{"compound": "cadmium (0001) coating on Ca-terminated orthorhombic perovskite-structured calcium stannate (010)", "method": "ML-r²SCAN+rVV10 with HSE06 band edges", "Schottky barrier Φ_n [eV]": 0.7}
{"compound": "monoclinic intermetallic ZrPt₃", "space_group": "P2₁/m", "system": "(122̄) face", "method": "ML-DFT-r2SCAN", "surface energy σ [J m-2]": 2.0}
{"compound": "tetragonal zinc lutetium telluride (Zn₃Lu₂Te₆)", "space_group": "P4/mmm", "method": "ML-r²SCAN+rVV10", "directionally averaged lattice thermal conductivity κ_l at 300 K for a monoisotopic composition (Peierls–Boltzmann equation, r2SCAN) [W/m·K]": 2.0}
{"compound": "monoclinic Ni₂Te₃S₂O₆F", "space_group": "P2₁", "method": "ML-r²SCAN+rVV10", "effective mass (holes) [m_e]": 5}